Surrogate-model predictions

{"compound": "alpha-gallium nitride", "system": "complex formed by the Cl interstitial and a substitutional Mn impurity at the Ga site", "method": "estimated HSE06 hybrid DFT", "remark": "shallow levels aren't counted", "acceptor ionization energy (0/-) [eV]": 2.7}
{"compound": "hexagonal germania", "system": "complex formed by the Fe interstitial and a substitutional N impurity at the O site", "method": "surrogate HSE06 hybrid DFT", "remark": "shallow levels aren't counted", "acceptor ionization energy (0/-) [eV]": 4.93}
{"compound": "alpha-aluminum oxide", "space_group": "R-3c, no. 167", "system": "complex formed by the vanadium interstitial and a substitutional La impurity at the Al site", "method": "estimated HSE06 hybrid DFT", "remark": "shallow levels aren't counted", "acceptor ionization energy (0/-) [eV]": 7.18}
{"compound": "HfZrO4", "space_group": "Pc", "system": "Ba on Zr's site next to Sr on Hf's site, an ordered alloy", "method": "ML-predicted HSE06 hybrid DFT", "remark": "shallow levels aren't counted", "E(0/2-) - E_VBM [eV]": 1.41}
{"compound": "c-silicon", "system": "complex formed by the Mn interstitial and Al on a lattice site", "method": "ML-HSE06 hybrid DFT", "remark": "shallow levels aren't counted", "E(+/0) - E_VBM [eV]": 0.88}
{"compound": "monoclinic zirconium dioxide", "space_group": "P2_1/c, no. 14", "system": "complex formed by the Mn interstitial and a substitutional Al impurity at the Zr site", "method": "ML-HSE06 hybrid DFT", "remark": "shallow levels aren't counted", "E(4+/3+) - E_VBM [eV]": 0.11}
{"compound": "monoclinic HfO2", "space_group": "P21/c", "system": "F on O's site next to Re on Hf's site", "method": "ML-estimated HSE06 hybrid DFT", "remark": "shallow levels aren't counted", "E(2+/+) - E_VBM [eV]": 3.37}